Predictions of a model fitted to DFT for known or invented materials

monoclinic Y9Mg6In6CuPb3 (2 1 -4) (P21/m, monoclinic) by ML-r2SCAN -> work function Φ 3.8 eV
orthorhombic Sr4Ir3O10 (Cmmm, orthorhombic) by ML-r2SCAN -> shear modulus G 58 GPa
tetragonal MnCrTaO6 (P42nm, tetragonal) by ML-r2SCAN+U -> me* 1.6 m0
amorphous Ni55Ti45 oxide by ML-r2SCAN+rVV10 (remark: a learned potential made the glass) -> energy of formation -2.5 eV per atom